Surrogate-model predictions for materials that may not exist (not first-principles results).

When monoclinic BaY4Si5O17 [P2_1/m] is calculated with ML-r2SCAN (remark: without LO-TO splitting), the highest zone-center phonon frequency is 1103 cm-1. When triclinic C38H36 [P-1] is calculated with ML-r²SCAN+rVV10, the bulk modulus is 11 GPa. When the (310) surface of SbO [Pm-3m] is calculated with ML-PBEsol, the work function is 4.3 eV. We ran ML-r2SCAN on cubic GaNbO3 [Fd-3m] and found that its estimated band gap is 0.1 eV. When rhombohedral SrLa7GaAl7O24 [R3] is calculated with ML-r2SCAN, the shear modulus is 108 GPa. When monoclinic MgGaP4O12 [C2/c] is calculated with ML-r²SCAN+U, the mean electron effective mass is 5 m_e. We ran ML-r²SCAN+rVV10 on the (20-1) surface of monoclinic Cs4V2FeSeO11 [P2_1] and found that its ionization energy is 3.0 eV. When rhombohedral AgTiS2 [R3m] is calculated with ML-r2SCAN, the bulk modulus is 81 GPa. We ran ML-r2SCAN on the (0001) surface of InZn [P-62m] and found that its surface energy is 0.4 J/m2. When Tl in hcp Co at 550 K is calculated with ML-r2SCAN, the free energy of segregation to grain boundaries is -0.8 eV. We ran ML-r2SCAN on the (11-23) surface of rhombohedral Hf5ZnB8 [R-3m] and found that its surface energy is 2.6 J/m2. When orthorhombic Ti15Hg2Pd2 [Cmmm] is calculated with ML-r2SCAN, the formation energy is -0.1 eV/atom.